According to ML-r2SCAN+rVV10, monoclinic PdPtSe₃ (P2/c, monoclinic) has a shear modulus of 21.9 GPa.
According to ML-r2SCAN, tetragonal CaLaB₄Ru₈C₄ (I4₁/acd, tetragonal) has a shear modulus of 114 GPa.
According to ML-r2SCAN+rVV10, Mg3Ni3Al (Cmcm) has a shear modulus of 45.9 GPa.
According to ML-r2SCAN+rVV10, rhombohedral Sc₇Mo₉Au₂S₁₄ (R-3m, rhombohedral) has a shear modulus of 51 GPa.
At the ML-r2SCAN+rVV10 level, hexagonal Li₃Ag₃Sn (P6₃/m, hexagonal) shows a shear modulus of 21.6 GPa.
According to ML-r2SCAN, monoclinic Sr₂GeSb (P2₁/m, monoclinic) has a shear modulus of 24.1 GPa.
According to ML-r2SCAN, ZrMn4Sn6 (I-42m) has a shear modulus of 33.9 GPa.
At the ML-r2SCAN+rVV10 level, triclinic BaCu₂Lu₂Se₆ (P-1, triclinic) shows a shear modulus of 21.0 GPa.
According to ML-r2SCAN, tetragonal BaLa₈Ge₂Ir₄Pt₂ (I4mm, tetragonal) has a shear modulus of 23.0 GPa.
At the ML-r2SCAN+rVV10 level, SnCa3O4 (Pbcm) shows a shear modulus of 51 GPa.
At the ML-r2SCAN level, LaAg2Al5 (Immm) shows a shear modulus of 47.7 GPa.
At the ML-r2SCAN level, monoclinic Zn₃Be₂SiAs₂Te₄ (Cm, monoclinic) shows a shear modulus of 36.5 GPa.